A fitted model's guesses for known or invented materials (not calculations):

formula	symmetry	system	functional	remark	result
Ge covered by Ca₀.₉Mg₀.₁O	-	-	ML-r2SCAN with hybrid band edges	a learned potential made the glass; this method failed a lab check	ΔEc (Ca₀.₉Mg₀.₁O₁ minus Ge) 2.10 eV
NpFe₄P₁₂	Im-3	Fe vacancy (V_Fe), in the growth regime where the defect forms most readily	ML-r2SCAN with HSE06 band edges	further charges may be stable	defect formation energy E^f for a mid-gap Fermi level 2.74 eV
Ho2ZrRu2Si3	Cmcm	-	ML-r²SCAN	-	G 75 GPa
Rb₃MnF₇	P4/mbm	-	ML-r2SCAN+U+rVV10	-	electron effective mass 14.2 m_0